Rough figures, taken from calculations and perturbed at random

m-HfO2, one N atom in place of a host O atom with the Sn_Hf substitutional defect as its nearest neighbour by approximate HSE06 → energy of the +2/+1 transition below the conduction band bottom 3.63 eV